Estimates for ideal, clean interfaces

{"formula": "Fm-3m Co2FeSi(100) on Cmce Bi2TeO6(010)", "xc": "surrogate r2SCAN+rVV10", "remark": "this method failed a lab check: work of separation", "ideal work of separation [J/m^2]": 3.68}
{"formula": "Mg (0001) on ZnAl2O4 (001) (spinel type)", "xc": "surrogate r2SCAN+rVV10", "remark": "this method failed a lab check: a work of adhesion's change between two substrates", "ideal work of separation [J/m^2]": 1.01}
{"formula": "I-42d CuGaTe2 (110) deposited on Fddd Sc2Te3 (001)", "xc": "surrogate r2SCAN+rVV10", "ideal work of separation [J/m^2]": 0.92}
{"formula": "Pb (111) on Mo2C (111) (ζ-Fe2N type)", "xc": "surrogate r2SCAN+rVV10", "remark": "this method has passed no lab check, and failed one on pairs that react", "ideal work of separation [J/m^2]": 2.1}
{"formula": "F-43m ZnS (110) deposited on F-43m TbNiSb (100)", "xc": "surrogate r2SCAN+rVV10", "ideal work of separation [J/m^2]": 1.02}
{"formula": "Pm-3m Cu3Au(111) on P-3m1 Ti2O(0001)", "xc": "surrogate r2SCAN+rVV10", "ideal work of separation [J/m^2]": 4.04}
{"formula": "R-3c LaCuO3(01-12) on P-62m Pt2Ge(10-10)", "xc": "surrogate r2SCAN+rVV10", "ideal work of separation [J/m^2]": 2.56}
{"formula": "Im-3m Mo (110) deposited on P63/mmc YSF (10-10)", "xc": "surrogate r2SCAN+rVV10", "remark": "this method failed a lab check: work of separation", "ideal work of separation [J/m^2]": 1.28}